Estimates for ideal, clean interfaces

Formula, Functional, Remark, Result
Fm-3m ZrB12(100) on P21/m Nb2Se3(10-1), ML-estimated r2SCAN+rVV10, -, separation work 0.9 J m-2
P2/c InNbO4(110) on F-43m AlSb(110), ML-estimated r2SCAN+rVV10, -, separation work 1.1 J m-2
film of RuAl(110) on hexagonal CdSe(0001)A, ML-estimated r2SCAN+rVV10, this method failed a lab check: work of separation, separation work 1.5 J m-2
Re(0001)–NbC(110) (rock salt structure) interface, ML-estimated r2SCAN+rVV10, "this method has passed no lab check, and failed one on pairs that react", ideal work of separation (W_sep) 5.3 J m-2